Surrogate-model predictions

crystal & symmetry & case & functional & diffusion barrier [eV] \\
\hline
SiC & F-43m & Mn hopping via vacancies, 3C, on Si's site, paired with a vacancy of Si, charge 0 & surrogate r2SCAN & 4.8 \\